Estimates for ideal, clean interfaces

Cu₂MgSiS₄(010) (Pmn2₁)/KLaO₂(10-14) (R-3m) stack / ML-predicted r2SCAN+rVV10 / work of separation: 0.45 J/m²
P-3m1 HfTe2(0001) on I-42d MgSiAs2(110) / ML-predicted r2SCAN+rVV10 (remark: this method failed a lab check: work of separation) / work of separation: 0.22 J/m²
Mo₂B(001) (I4/mcm)/Pt₂Si(112) (I4/mmm) stack / ML-predicted r2SCAN+rVV10 / work of separation: 4.26 J/m²
TiAl(101) on BiOCl(001) (matlockite structure) / ML-predicted r2SCAN+rVV10 (remark: this method failed a lab check: a work of adhesion's change between two substrates) / work of separation: 0.57 J/m²